Output of a DFT surrogate for materials that may not exist (not calculations)

ML-r²SCAN predicts that Bi$_2$O$_6$SiZn (Pbcn) (at 300 K) has a lattice contribution to the thermal conductivity of 1.19 W m⁻¹ K⁻¹. ML-r²SCAN gives CrCu$_3$O$_6$ (Pa-3) (at 300 K) a lattice contribution to the thermal conductivity of 3.04 W m⁻¹ K⁻¹. ML-r²SCAN gives SrSb2B4O12 (C2/c) (at 300 K) a lattice contribution to the thermal conductivity of 2.64 W m⁻¹ K⁻¹. ML-r2SCAN+rVV10 predicts that O$_9$Pb$_6$Ti (P-31m) (at 300 K) has a lattice contribution to the thermal conductivity of 1.70 W m⁻¹ K⁻¹. ML-r²SCAN predicts that Ge$_8$SeTe$_7$ (R3m) (at 300 K) has a lattice contribution to the thermal conductivity of 2.32 W m⁻¹ K⁻¹. ML-r²SCAN predicts that LaNO$_6$PtZn (R-3) (at 300 K) has a lattice contribution to the thermal conductivity of 2.02 W m⁻¹ K⁻¹. ML-r²SCAN predicts that F$_8$In$_2$Zn (C2/m) (at 300 K) has a lattice contribution to the thermal conductivity of 3.38 W m⁻¹ K⁻¹. ML-r²SCAN predicts that MgSeO$_4$ (magnesium selenate) (Cmcm) (at 300 K) has a lattice contribution to the thermal conductivity of 8.2 W m⁻¹ K⁻¹. ML-r²SCAN gives AlIrSbO6 (P42nm) (at 300 K) a lattice contribution to the thermal conductivity of 33.4 W m⁻¹ K⁻¹. ML-r²SCAN predicts that AsBePSn (R3m) (at 300 K) has a lattice contribution to the thermal conductivity of 33.3 W m⁻¹ K⁻¹. ML-r2SCAN+rVV10 predicts that CdInSSb (R3m) (at 300 K) has a lattice contribution to the thermal conductivity of 6.9 W m⁻¹ K⁻¹. ML-r²SCAN gives EuAl3(FeO3)4 (C2) (at 300 K) a lattice contribution to the thermal conductivity of 6.0 W m⁻¹ K⁻¹. ML-r²SCAN gives Li$_4$MgO$_4$Zn (P-1) (at 300 K) a lattice contribution to the thermal conductivity of 7.5 W m⁻¹ K⁻¹. ML-r²SCAN predicts that KP$_2$ (Pna2$_1$) (at 300 K) has a lattice contribution to the thermal conductivity of 0.72 W m⁻¹ K⁻¹. ML-r²SCAN gives Cu$_2$O$_{11}$Si$_2$Sn$_3$ (P4$_2$/mmc) (at 300 K) a lattice contribution to the thermal conductivity of 2.13 W m⁻¹ K⁻¹. ML-r2SCAN+rVV10 gives Ba2CuP (R-3m) (at 300 K) a lattice contribution to the thermal conductivity of 1.75 W m⁻¹ K⁻¹. ML-r²SCAN gives AgLaO$_2$ (R-3m) (at 300 K) a lattice contribution to the thermal conductivity of 10.0 W m⁻¹ K⁻¹. ML-r²SCAN predicts that Cr$_3$Se$_5$Tl (C2/m) (at 300 K) has a lattice contribution to the thermal conductivity of 1.77 W m⁻¹ K⁻¹. ML-r2SCAN+rVV10 predicts that K3TlSn8Br20 (Pmm2) (at 300 K) has a lattice contribution to the thermal conductivity of 0.39 W m⁻¹ K⁻¹. ML-r²SCAN gives CaSnO$_3$ (calcium stannate) (R3c) (at 300 K) a lattice contribution to the thermal conductivity of 11.7 W m⁻¹ K⁻¹. ML-r²SCAN gives LaN$_2$OV (P1) (at 300 K) a lattice contribution to the thermal conductivity of 4.7 W m⁻¹ K⁻¹. ML-r²SCAN predicts that LuO$_{15}$W$_4$Y (P2$_1$/c) (at 300 K) has a lattice contribution to the thermal conductivity of 1.24 W m⁻¹ K⁻¹. ML-r²SCAN gives Na$_2$O$_{13}$Zr$_6$ (C2/m) (at 300 K) a lattice contribution to the thermal conductivity of 2.37 W m⁻¹ K⁻¹. ML-r²SCAN predicts that CaGeMoO$_6$ (P-31c) (at 300 K) has a lattice contribution to the thermal conductivity of 4.2 W m⁻¹ K⁻¹.